At the ML-r2SCAN+U level, MnZrO<sub>4</sub> in I-4m2, no. 119 (T = 300 K) shows a lattice contribution to thermal conductivity in the isotopically pure limit of 13.1 W/m-K. According to ML-r2SCAN, LiGeSiN<sub>3</sub> in Cc, no. 9 has a directionally averaged lattice thermal conductivity κ<sub>l</sub> at 300 K for a monoisotopic composition (Peierls–Boltzmann equation, r2SCAN) of 57 W/m-K.